Learned estimates of DFT results for known or invented materials (not simulated directly):

ML-r²SCAN predicts that monoclinic Ba7Au4P in Cm, monoclinic has a shear modulus of 8.9 GPa.
ML-DD-RSH-CAM with spin-orbit coupling predicts that tetragonal RbBa2Sr2Cd2H5S4 in I4/mmm, tetragonal has a predicted band gap of 3.91 eV.
ML-r²SCAN gives tetragonal Hf2NiAu3 in P4mm, tetragonal a predicted band gap of 0.00 eV.
ML-r2SCAN and r2SCAN+rVV10 predicts that rhombohedral ZnSn(H2AsO2)6 in R-3, rhombohedral has an electronic permittivity of 2.99.
ML-r2SCAN+rVV10 gives two-layer ScPt2Se (remark: this method failed a lab check) a work of separation of 0.456 J/m².
ML-PBEsol predicts that orthorhombic PrCuSn2 in Cmcm, orthorhombic has a shear modulus of 31.2 GPa.
ML-r²SCAN gives Li4CrSbTe2S12 in P1 an electron effective mass of 1.83 electron masses.
ML-r²SCAN gives a dilute Bi impurity in face-centered cubic palladium a heat of solution from its element of -0.96 eV.